Provenance: each value below was estimated by a machine-learned model emulating the named method, and none was calculated or measured. Some random noise has been added.

Method: ML-predicted r2SCAN; property: interfacial segregation energy; structure: one Te atom in place of a host Si atom at the interface of Sc3In on Si(110) (remark: an idealized interface); value: -2.7 eV.
Going by ML-predicted r2SCAN, the segregation energy for a single Zn interstitial in the interfacial region of Hf5Ge3/Ge(111) (remark: an idealized interface) should be about -1.60 eV.
Going by ML-predicted r2SCAN, the segregation energy (final minus initial energy as the dopant leaves the semiconductor interior for the best interface site) for the RhSi/SiGe(001) heterointerface hosting the Ga_Si substitutional defect (remark: an idealized interface) should be -0.03 eV.
In ML-predicted r2SCAN, the interfacial segregation energy (energy at the preferred interface site, taking the semiconductor interior as zero) associated with a substitutional P atom in the interfacial region of Cr/Si(111) (remark: an idealized interface) is about -1.31 eV.
Entry for one Pd atom in an interstitial position at the interface between PtGa2 and Ge(111) (remark: an idealized interface): ML-predicted r2SCAN segregation energy (dopant energy at the best interface site minus that inside the semiconductor) = about -2.2 eV.
Property: bulk-to-interface segregation energy; system: the Pt interstitial at the interface that Si(001) forms with amorphous ErLaO3 (remark: an idealized interface; a learned potential made the glass); ML-predicted r2SCAN value: about -0.6 eV.
We report the ML-predicted r2SCAN segregation energy (negative when the best interface site is more stable than a site inside the semiconductor) for a single Sb atom replacing Si at the Si(110) face beneath a layer of ErSi (remark: an idealized interface) as about -0.5 eV.
Entry for interstitial Au at the amorphous Y0.9Hf0.1O1.55/SiGe3(001) interface (remark: an idealized interface; a learned potential made the glass): ML-predicted r2SCAN solute segregation energy (energy with the dopant at its preferred interface site less that with it in the semiconductor) = -2.3 eV.
For the segregation energy (negative when the best interface site is more stable than a site inside the semiconductor) of Ga occupying one Si site at the interface between TiNi3 and Si(111) (remark: an idealized interface), ML-predicted r2SCAN yields -1.3 eV.
The ML-predicted r2SCAN value of the segregation energy (dopant energy at the best interface site minus that inside the semiconductor) for the P_Si substitutional defect at an interface site in the K/Si(111) stack (remark: an idealized interface) is -1.65 eV.
For a system consisting of the ScRh3/Si(001) interface with an interstitial Li atom (remark: an idealized interface), the ML-predicted r2SCAN dopant segregation energy is -0.9 eV.
The ML-predicted r2SCAN interfacial dopant segregation energy for interstitial Co located at the SiGe(110)/Mg boundary (remark: an idealized interface) is -1.40 eV.
For interstitial Mo at the La (fcc)/Si(111) interface (remark: an idealized interface), the segregation energy (best interface site versus semiconductor bulk, negative values favour pile-up) at the ML-predicted r2SCAN level of theory is -2.6 eV.
For a substitutional Sn atom where Eu meets Si(001) (remark: an idealized interface), we find the ML-predicted r2SCAN dopant segregation energy (positive if the dopant prefers the semiconductor interior to every interface site) to be -2.00 eV.
Result for Sc at an interstitial site at the interface of Zr5Pb3 on Si(001) (remark: an idealized interface), ML-predicted r2SCAN level, segregation energy (final minus initial energy as the dopant leaves the semiconductor interior for the best interface site): -1.89 eV.
For one As atom in place of a host Si atom at the interface between Pt3Si and SiGe(001) (remark: an idealized interface), we find the ML-predicted r2SCAN interface segregation energy (referenced to the dopant inside the semiconductor, negative if the best interface site attracts it) to be about -0.9 eV.
